Sc$_3$PTe$_2$ [C2/m, No. 12] was studied in ML-r²SCAN, where its interband ε2 (5 eV) equals 9.2.

LuAgSn intermetallic [P6$_3$mc, No. 186] was studied in ML-r²SCAN, where its interband ε2 (5 eV) equals 7.92.